Formula	Space group	Theory	Remark	Result
InGaAs (In content 43.75%)/Al0.5625Ga0.4375As0.375Sb0.625 interface, coherently strained to (001)-oriented InP	-	ML-HSE06+SOC	this method failed a lab check	VBO (In0.4375Ga0.5625As relative to Al0.5625Ga0.4375As0.375Sb0.625) -0.3 eV
(101) TiSi15H64 surface	P1, triclinic	ML-r2SCAN+rVV10	-	surface energy γ 0.1 J m-2